Learned estimates of DFT results for known or invented materials (not calculations).

compound, functional, remark, band offset CBM(In0.5Ga0.5As) − CBM(GaAs0.6875Sb0.3125) [eV]
GaAs0.6875Sb0.3125/In0.5Ga0.5As on GaAs(110), ML-HSE06 + SOC, this method failed a lab check, -0.4